Output of a DFT surrogate for possibly hypothetical materials (not simulated directly):

Task: estimate the ML model of a learned potential result for amorphous As36Al25Si20Sc19 oxide.
Answer: density 3.2 g/cm³

Q: What does ML-r²SCAN+rVV10 give for amorphous silicon tantalum aluminum oxynitride (Si0.45Ta0.37Al0.18O1.092N0.669) (remark: a learned potential made the glass)?
A: The formation energy is -2.2 eV/atom.

Q: What does ML-r²SCAN+U give for monoclinic Zn2CoV2O8 in Pc (calculated at 300 K)?
A: The isotopically pure lattice thermal conductivity is 3.2 W/(m K).

Task: estimate the ML-r²SCAN+rVV10 with HSE06 band edges result for the point defect Pb_{Tl} in monoclinic AgMg2TlSe4 in Cm (in the growth limit that most favours this defect) (remark: further charges may be stable).
Answer: formation energy with Fermi level in mid gap 0.3 eV

Q: What does ML-r²SCAN give for rhombohedral Zr6InN7 in R-3?
A: The bulk modulus is 208 GPa.

Q: What does ML-HSE06 give for La2MgSiO6 in P21/c?
A: The predicted band gap is 6.0 eV.

Task: estimate the ML-r²SCAN+U result for the (011) surface plane of triclinic Ce10As2N3Cl10F5 in P-1 (from the bulk band edges).
Answer: ionization potential 4.2 eV

Q: What does ML-r²SCAN+rVV10 give for trigonal AgTmSe2 in P3m1?
A: The energy of formation is -1.4 eV per atom.

Q: What does an ML model of a dielectric-dependent hybrid+SOC give for La0.5Bi0.5InO3/CaHfO3 on LaAl0.25In0.75O3(001) (remark: this method failed a lab check)?
A: The electron barrier from the first layer into the second is 1.6 eV.

Task: estimate the ML-HSE06 result for UAsSe in I4/mmm.
Answer: predicted band gap 0.0 eV

Task: estimate the ML-r²SCAN result for amorphous In54Ga33As13 oxide (remark: a learned potential made the glass).
Answer: static dielectric constant 14

Task: estimate the ML-r²SCAN+rVV10 result for amorphous Ge0.55S0.34Si0.11 (remark: a learned potential made the glass).
Answer: Young's modulus 53 GPa